Cs₅P₂Br₂ (Cmce, #64) / ML-HSE06 / predicted VBM–CBM gap 0.63 eV
Ga₃SbSeO₂ (Cm, #8) / ML-G0W0 with spin-orbit coupling / predicted VBM–CBM gap 1.10 eV